Surrogate-model predictions

When Fm-3m DyH2(110) on Pnma Co2Si(100) is calculated with ML-predicted r2SCAN+rVV10, the interface separation energy is 3 J/m2.
When Fm-3m La(111)/Pm-3n Mo3Si(100) is calculated with ML-predicted r2SCAN+rVV10, the interface separation energy is 3.2 J/m2.
When P-421c Pd4Se(100) on Im-3m Mo(110) is calculated with ML-predicted r2SCAN+rVV10, the interface separation energy is 4.6 J/m2.
We ran ML-predicted r2SCAN+rVV10 on Fm-3m HfB12(100)/I4/mcm Cr5B3(001) and found that its interface separation energy is 6.3 J/m2.
We ran ML-predicted r2SCAN+rVV10 on F-43m AlAs(100) on I4/m Ba2CaWO6(110) and found that its interface separation energy is 1.9 J/m2.
We ran ML-predicted r2SCAN+rVV10 on Pm-3n Mo3Ga(110)/Fm-3m Pt(111) and found that its interface separation energy is 5.3 J/m2.
When Pm-3m TiRu(111)/P6/mmm ScB2(10-11) is calculated with ML-predicted r2SCAN+rVV10, the interface separation energy is 3.6 J/m2.
When I4/mcm Fe2B(101) on I4/mmm Sr4P2O(110) is calculated with ML-predicted r2SCAN+rVV10 (remark: this method failed a lab check: work of separation), the interface separation energy is 1.1 J/m2.